Estimates for ideal, clean interfaces

[surrogate r2SCAN+rVV10] I41/amd CaCrO4(100) on Fm-3m Rb2PbCl6(111): interfacial work of separation = 0.4 J/m^2
[surrogate r2SCAN+rVV10] Na(110) on a BaO2(001) substrate (remark: this method failed a lab check: work of separation): interfacial work of separation = 0.5 J/m^2
[surrogate r2SCAN+rVV10] MoSi2(110) on a Mo2GaC(0001) substrate: interfacial work of separation = 5 J/m^2
[surrogate r2SCAN+rVV10] NiB(010) on a Pb2OClF(010) substrate (remark: this method failed a lab check: work of separation): interfacial work of separation = 0.4 J/m^2